| Formula | Theory | Remark | Energy of formation per atom [eV per atom] |
|---|---|---|---|
| amorphous Ga–Si–Te–Se (10 at.% Ga, 5 at.% Si, 61 at.% Te and 24 at.% Se) | ML-r²SCAN+D3 | a learned potential made the glass | -0.09 |
| amorphous Si–As–Te–Se (9 at.% Si, 43 at.% As, 29 at.% Te and 19 at.% Se) | ML-r²SCAN+D3 | a learned potential made the glass | 0.02 |